These calculated values have been blurred a little, so none is exact

[approximate HSE06] zinc-blende GaAs (F-43m), single Cu atom replacing Ga next to Te occupying one As site: neutral binding energy = 2.04 eV